Estimates, from a fitted model

Columns: ML-estimated formation enthalpy [eV per atom]; ML-estimated atomic volume [Å³]; ML-estimated thermal conductivity k [W/(m K)]; ML-estimated Debye temperature θ_D [K]
K2MnSb2S5: -0.84 26.7 1.08 200
Bi0.59As0.78Sb0.55Pt (Pa-3): -0.47 21.1 3.77 260
Na2Ce3TiSe6O27: -1.80 14.52 2.08 320
tetragonal Cs3Hg2 (P4_2/mnm): -0.21 59.5 0.67 66
Be3Mo3PbCO15: -2.12 13.00 1.96 340
AgH2NO3: -0.41 11.27 0.83 210
Tl3Cs2Bi2AsSe7: -0.56 32.8 0.256 120
Bi8S9: -0.31 26.5 0.90 170
Ta2Zn2O7: -2.61 12.18 2.36 410
NbIr3F17: -1.98 13.71 1.69 210
AuCl4Li: -0.92 23.6 1.17 150
Ba3Bi2: -1.07 43.9 0.88 140
BiH3: 0.28 16.32 4.12 150
EuH3AsSO7: -1.77 11.24 2.68 350
Rb6Zr3GeI2Cl18: -2.01 31.4 0.490 160
La4Sb3As: -1.42 32.8 2.27 240